Rough figures, taken from calculations and perturbed at random.

Checked the approximate r²SCAN interfacial segregation energy relative to bulk Si0.25Ge0.75 for P substituting for Ge or Si at the interface of Ge grown on Si0.25Ge0.75(001) (0.79 x 10^14 cm^-2) (remark: the alloy is an ordered stand-in) and got about 0.0 eV.
Question: For interfacial Mg occupying Al or Ga lattice sites in the AlAs/GaAs(001) heterostructure (1.56 x 10^14 cm^-2), what is the interfacial segregation energy relative to bulk AlAs in approximate HSE? Answer: -0.07 eV.
Applied to V_Ta-mediated Nb_Ta diffusion in bcc Ta, approximate r²SCAN gives the single-vacancy formation energy as 2.89 eV.
The band offset VBM(Al2O3) − VBM(SrBi2Ta2O9) obtained with approximate r2SCAN+rVV10 with HSE06 band edges for C2/m Al2O3(100) on Cmc21 SrBi2Ta2O9(100) is 0.08 eV.
The approximate HSE data give the association energy (neutral pair from neutral constituents, positive means attraction) for the complex formed by an As atom occupying a Si lattice site and a Sn atom occupying a Si lattice site in alpha-quartz SiO2 as about 0.1 eV.
The table lists the approximate r²SCAN metastable (6+/5+) thermodynamic transition level above the valence band edge for C on O's site next to Si on Hf's site in monoclinic HfO2 (P21/c) (remark: C_O–Si_Hf(+6) has rearranged away from the named sites; C_O–Si_Hf(+6) may not be converged) as 2.3 eV.
Approximate r²SCAN predicts the upper limit of the migration energy for three-dimensional diffusion for Zn diffusing interstitially in ordered zinc-blende In0.5Ga0.5As (doubly positive) to be about 0.37 eV.
Approximate HSE puts the association energy (Fermi level at the host's own trapped hole's level, positive means attraction) for Hf on Ge's site next to P on Ge's site in alpha-quartz GeO2 (P3121) at about 0.19 eV.
The short answer is that the approximate r²SCAN 3D migration barrier for Mo diffusing interstitially in bixbyite In2O3 (net charge +6) (remark: r2SCAN's barrier changed by -0.56 eV from the smaller supercell to the larger, so it may not be converged in the cell's size; In r2SCAN another form that isn't compact lies up to 0.7 eV below the one that the barrier counts from; The lowest form's or the saddle's largest moves, in the smaller cell and then in HSE06, add up to over 0.8 Å, so HSE06's value is less sure) is 2.4 eV.
For the complex formed by a B atom occupying a Si lattice site and a S atom occupying a C lattice site in 4H-SiC (#186), the approximate HSE association energy (neutral pair from neutral constituents, positive means attraction) is 4.70 eV.
As for substitutional Sn on Ge or Si sites at the Si0.75Ge0.25/Si(001) interface (0.42 x 10^14 cm^-2) (remark: the alloy is an ordered stand-in), the interfacial segregation energy relative to bulk Si0.75Ge0.25 with approximate r²SCAN comes out at -0.02 eV.
Note that the approximate r²SCAN interfacial segregation energy relative to bulk Si0.75Ge0.25 for O as an interstitial at the interface of Si on Si0.75Ge0.25(001) (0.83×10¹⁴ per cm²) (remark: the alloy is an ordered stand-in; a nearly equal site gives another shift) is -0.05 eV.
The approximate r²SCAN segregation energy per defect for a Σ3(112) grain boundary in Mo with S in hole 2 and S for its roomy atom, in a 3-fold cell is -0.72 eV.
Approximate r2SCAN (Ansatz, unrelaxed, k points: 4) puts the ΦBn shift for the S-doped a-Ti0.50Si0.50/Si contact (sample 14, dopant on Si site 1 in plane 2, with 4 Si neighbors) at about -0.4 eV.
The approximate r2SCAN+rVV10 rigid work of separation for ML MoSe2 supported on TaS2 is 0.90 J/m².
